Rough figures, taken from calculations and perturbed at random

[approximate HSE] cubic Y₃Al₅O₁₂ (Ia3̄d), Clᵢ migration, garnet, q = +1: migration barrier (in all three dimensions) = 1 eV
[approximate r²SCAN] MgO (Fm-3m), Al migration by the interstitial mechanism, rock-salt, charge +3: migration barrier (in all three dimensions) = 0.95 eV